Surrogate-model predictions

Q: What does estimated HSE06 give for the nearest-neighbour configuration of a single N vacancy and interstitial Cu in wurtzite GaN (remark: shallow levels aren't counted)?
A: The +3/+2 thermodynamic level below the CBM is 3.18 eV.

Task: estimate the estimated HSE06 result for the Be_Ga substitutional defect as a nearest neighbour of the F interstitial in β-Ga2O3 (remark: shallow levels aren't counted).
Answer: ε(-1/-2) measured down from the conduction band edge 1.98 eV